formula, functional, remark, electron barrier [eV]
La3Se4/H-terminated diamond(110), ML-r2SCAN with HSE06 band edges, this method failed a lab check, 4.6
Pd2Ge on CdTe(001), ML-r2SCAN with HSE06 band edges, this method failed a lab check, 0.4
La5Si3/InGaP2(110), ML-r2SCAN with HSE06 band edges, this method failed a lab check, 0.8
Nb3Ge/GaN(0001), ML-r2SCAN with HSE06 band edges, this method failed a lab check, 0.7
YGa2/4H-SiC(000-1), ML-r2SCAN with HSE06 band edges, this method failed a lab check, 2.0
Pt3Si/AlSb(001), ML-r2SCAN with HSE06 band edges, this method failed a lab check, 1.0
TiPdGe/3C-SiC(110), ML-r2SCAN with HSE06 band edges, this method failed a lab check, 0.4
ScGe on ZnO(10-10), ML-r2SCAN with HSE06 band edges, this method failed a lab check, -0.3
Zr3Au/6H-SiC(000-1), ML-r2SCAN with HSE06 band edges, this method failed a lab check, 0.9
WP2/AlGaSb2(001), ML-r2SCAN with HSE06 band edges, this method failed a lab check, 0.5
Ag3Sn/N-terminated diamond(110), ML-r2SCAN with HSE06 band edges, this method failed a lab check, 2.2
TiCo2Ga on 4H-SiC(000-1), ML-r2SCAN with HSE06 band edges, this method failed a lab check, 1.4
ReB2/SiGe(110), ML-r2SCAN with HSE06 band edges, this method failed a lab check, 0.6
PdGa5/Si(111), ML-r2SCAN with HSE06 band edges, this method failed a lab check, 0.7
Ca5Au2/Ge(110), ML-r2SCAN with HSE06 band edges, this method failed a lab check, 0.6
ZrNi2Si2/β-Ga2O3(-201), ML-r2SCAN with HSE06 band edges, this method failed a lab check, -0.2